Estimates, from a fitted model

Each compound, then its ML-estimated bulk modulus B [GPa]
Bi2In2Rb2O7, 61
Nd4BNO10, 117
PbV3Br, 71
MnCe3RbBr12, 21.8
CdCs2Se2, 18.2
Tl2Fe4O9, 156
NdKP4S12, 21.0
Sn3Ba4O10 (I4/mmm, No. 139), 142
La2SiIr2, 111
MgCr2Se4, 74
CN2, 86
Ru4YSb12, 100
SnNi2Ta (Fm-3m, No. 225), 174
CdTiSe3, 53
Li0.97Na0.03AlF4, 73
GeSbRh, 133
Ir5Be3, 307
NaAs12Fe4, 114
Rb2RuTe4, 16.8
Cd2Yb, 48.3
Ni4B2MoH2O11, 108
CaFeN (P42/mmc), 95
ZnGeSb2, 57
Pt3Nb2S8, 31.2